Q: What does ML-r²SCAN give for Ca5As3 (P63/mcm)?
A: The unscreened plasma frequency is 0.5 eV.

Q: What does ML-r²SCAN give for the (11-26) surface of AlSi3C3N (R3m) (from the bulk band edges)?
A: The ionization energy is 5.6 eV.

Task: estimate the ML-r²SCAN result for Ti2Al2N (P-62m).
Answer: shear modulus of elasticity 80 GPa

Task: estimate the ML-r²SCAN with HSE06's shift result for amorphous Sr42Sb22Si24Se12 (remark: a learned potential made the glass; this method failed a lab check).
Answer: predicted Tauc gap energy E_T 1.7 eV

Task: estimate the ML-r²SCAN+U result for Ba17Ti14O44(O2) (Pmm2).
Answer: formation energy per atom -3.4 eV/atom

Task: estimate the ML-r²SCAN result for a TiN contact to 4H-SiC(000-1).
Answer: specific interface energy γ_i 1.2 J m-2

Task: estimate the ML-r²SCAN+rVV10 result for Ca9In2O12 (P-3m1).
Answer: predicted band gap E_g 3.1 eV

Task: estimate the ML-r²SCAN+rVV10 result for orthorhombic Sr3As4(010) covered by yellow TlI(111) (remark: this method failed a lab check).
Answer: work of separation 0.6 J m-2